Estimates for ideal, clean interfaces

orthorhombic Ti3B4 (001)/cubic Laves phase PrPt2 (110) interface | ML-r2SCAN+rVV10 | ideal work of separation: 3.45 J/m^2